| compound | symmetry | functional | remark | result |
|---|---|---|---|---|
| InRh2CoSr6 | R3 | ML-r2SCAN meta-GGA | - | V/N 33.6 A^3/atom |
| FeNaKTlF6 | F-43m | ML-r2SCAN+U | - | magnetic energy difference ΔE = E_other − E_FM (lowest-energy other order) -4 meV per magnetic atom |
| Pb2CuCa8 | C2/m | ML-r2SCAN meta-GGA | - | ε″ (interband, 0.5 eV) 32.9 |
| Lu2Ba3S6 | I4/mmm | ML-r2SCAN+SOC | - | conduction band spin splitting parameter α_c 0.0000 eV Å |
| a-Zr15.8Sr11.8Ta8.3O64.1 | - | ML-r2SCAN+rVV10 | a learned potential made the glass | average cation coordination number 6.38 |
| Sc4Si21Ge3Ir3Pd21 | P3m1 | ML-r2SCAN meta-GGA | - | reflectance (λ = 450 nm) 47.9 % |
| AlCo2BiO5 | C2/c | ML-HSE06+D3 | - | density ρ 7.01 g/cm³ |
| Cu4La6Br4O3 | I4/m | ML-r2SCAN+rVV10 | - | cohesive energy of the solid 5.23 eV atom⁻¹ |
| Ag2SrP4O12 | P4/nbm | ML-r2SCAN+SOC | - | valence-band spin splitting 0.00 meV |
| Ag3SnTe4P2 | Pm | ML-r2SCAN+rVV10 | - | ε″ (interband, 1.5 eV) 13.2 |
| SnFeRb2S4 | C2 | ML-r2SCAN and PBEsol+U | - | largest longitudinal piezoelectric charge coefficient 7.3 pC/N |
| Ir6Sr2SiAs | R-3m | ML-r2SCAN meta-GGA | - | predicted band-gap energy (incl. SOC) 0.00 eV |